Surrogate-model predictions

* CdTe (F-43m), interstitial Ge atoms in charge state 0, zinc-blende: estimated HSE06 migration barrier 0.59 eV
* bulk 2H-WS2, complex of a Be_i interstitial and interstitial C: estimated HSE06 binding energy for Be_i(0) + C_i(0) → Be_i–C_i(0) 2.62 eV
* zinc-blende AlAs, vacancy-mediated F_As (V_As partner), q = -1: estimated HSE06 migration barrier 2.94 eV
* ZrSiO4 (I41/amd), Be atom occupying a Si site paired with Y on the Si site: estimated HSE06 complex binding energy for total charge -3 -0.48 eV
* cubic BN, Fe_B-H_i pair: estimated HSE06 (remark: shallow levels aren't counted) ε(0/-1) above the valence band maximum 4.85 eV
* rutile SnO2 (P42/mnm), Ca on Sn's site next to Mo on Sn's site: ML-HSE06 fixed-charge binding energy (q = 0) 2.2 eV
* 4H-SiC (P63mc), substitutional S on the C site with the Co interstitial as its nearest neighbour: surrogate HSE06 complex binding energy for total charge 0 0.91 eV
* diamond cubic Si, Pd_Si-Se_Si complex: ML-estimated HSE06 (remark: shallow levels aren't counted) ε(+1/0) above the valence band maximum 0.71 eV
* wurtzite AlN, interstitial K and the P-on-N substitution side by side: ML-HSE06 binding energy (positive if they attract) (P_N(+2) + K_i(+1) → P_N–K_i(+3)) -0.65 eV
* baddeleyite (ZrO2), Te on O's site next to a vacancy of Zr: ML-predicted HSE06 (remark: shallow levels aren't counted) transition level above valence band (+2/0) 2.19 eV
* CaF2 (Fm-3m), Hf_Ca-H_i complex: ML-predicted HSE06 pair binding energy (Hf_Ca(0) + H_i(-1) → Hf_Ca–H_i(-1)) 0.47 eV
* tetragonal SrTiO3 (I4/mcm), In_Ti substitutional defect directly beside C at an interstitial site: ML-estimated HSE06 fixed-charge binding energy for In_Ti(-1) + C_i(+1) → In_Ti–C_i(0) 0.09 eV
* beta-Si3N4, O at a N site beside Na at a Si site: ML-HSE06 (remark: shallow levels aren't counted) ε(0/-1) referenced to the valence band edge 1.5 eV
* HfZrO4 (Pc), Al_Hf-V_Hf complex, an ordered alloy: surrogate HSE06 binding energy when E_F lies at the host's own trapped hole's level 0.99 eV
* monoclinic HfO2, nearest-neighbor pair of interstitial chromium and substitutional niobium on the hafnium sublattice: ML-predicted HSE06 (remark: shallow levels aren't counted) -2/-3 level below the conduction band minimum 0.08 eV
* MgO (Fm-3m), F_i interstitial beside S on the O site: ML-predicted HSE06 binding energy of the +1 complex 2.19 eV
* C (Fd-3m), Be_i interstitial paired with a manganese atom at an interstitial site: estimated HSE06 (remark: shallow levels aren't counted) E(0/-1) − E_VBM 5.17 eV
* germanium, S on Ge's site next to interstitial O: ML-estimated HSE06 binding energy evaluated at the valence band's top 0.46 eV
* wurtzite GaN (P63mc), C on Ga's site next to interstitial O: ML-HSE06 binding energy with pair and constituents neutral 2.24 eV
* zinc-blende SiGe (F-43m), N on Ge's site next to Pd on Si's site, an ordered alloy: estimated HSE06 binding energy when E_F lies at the valence band's top 0.83 eV
* β-Ga2O3 (C2/m), Zn-on-Ga substitution next to a single Ni interstitial: ML-estimated HSE06 binding energy for Zn_Ga(0) + Ni_i(+2) → Zn_Ga–Ni_i(+2) 0.55 eV
* zinc-blende GaAs, In_Ga-P_As pair: ML-HSE06 binding energy (positive if they attract) (Fermi level at mid-gap) 0.07 eV
* alpha-quartz SiO2 (P3221), F_O-K_i pair: estimated HSE06 (remark: shallow levels aren't counted) ε(0/-2) referenced to the valence band edge 7.47 eV
* quartz-type GeO2, Sc on the Ge sublattice in the first coordination shell of a single Al atom replacing Ge: surrogate HSE06 binding energy of the pair in charge state -1 0.62 eV